Within ML-r2SCAN+rVV10 with HSE06 band edges, the N_Se defect in WSeS [P-3m1] (remark: further charges may be stable) is found to have an E(0/-1) - E_VBM of 0.2 eV.

Y on Cd's site in CdYF5 [C2/c] was studied in ML-DFT-HSE06 (remark: further charges may be stable), where its E(0/-1) - E_VBM equals 6.6 eV.